Compound; Space group; Case; Functional; Remark; Ionization potential [eV]
(102)-oriented LiNiVO4 surface; P4_122; -; ML-r²SCAN+rVV10; -; 5.9
(100)-oriented Mg3CoO4 surface; I4/mmm; -; ML-DFT (r2SCAN); -; 3.8
(01-12)-oriented NdThBi2CN3 surface; R32; -; ML-DFT (r2SCAN); 4f levels left out; 3.6
(011)-oriented Cs2BeSiSe4 surface; C2/c; -; ML-DFT (r2SCAN); -; 4.3
LaZrSbO6; P312; (2-1-12) surface; ML-r²SCAN+rVV10; -; 6.7
(110)-oriented Cs3VO4 surface; P2_13; -; ML-DFT (r2SCAN); -; 4.2
Na2BiSbSe4; C2; (021) surface; ML-r²SCAN+rVV10; -; 4.9
MgAl2GeN4; I-42m; (001) surface; ML-r²SCAN+rVV10; -; 4.9
(010)-oriented Sr2HfTiO6 surface; P2_1/c; -; ML-DFT (r2SCAN); -; 6.2
Ag2BeO4; I41/amd; (001) surface; ML-DFT (r2SCAN); -; 6.7
(001)-oriented KTlBeCl4 surface; P2_1/m; -; ML-r²SCAN+rVV10; -; 6.6
(110)-oriented Na3P surface; Fm-3m; -; ML-DFT (r2SCAN); -; 2.9
(100)-oriented Ni2SnO4 surface; Fd-3m; -; ML-r²SCAN+U; -; 6.3
(001)-oriented Ba2TaO5 surface; P-1; -; ML-r²SCAN+rVV10; -; 3.8
MgTh6O13; R-3; (3-1-21) surface; ML-DFT (r2SCAN); -; 5.9
Mg4ScZn2Ni3NO9; P-1; (11-1) surface; ML-DFT (r2SCAN); -; 3.9
(110)-oriented K2Nb4O11 surface; C2/c; -; ML-DFT (r2SCAN); -; 6.3
Rb2Pd3Se4; Fmmm; (133) surface; ML-DFT (r2SCAN); -; 4.3
(001)-oriented Ni5SiO4(BO3)2 surface; Pnma; -; ML-r²SCAN+U; -; 5.8
AcPO4; P21/c; (011) surface; ML-DFT (r2SCAN); -; 7.0
(100)-oriented KGa2Al3O8 surface; P4_332; -; ML-DFT (r2SCAN); -; 5.4
MnTeO3; Pnma; (001) surface; ML-r²SCAN+U; -; 5.3
Cu2SiAg8SnTe3S6; Cc; (010) surface; ML-r²SCAN+rVV10; -; 5.4
(10-1)-oriented LiSeO3Cl surface; C2/m; -; ML-DFT (r2SCAN); -; 8.2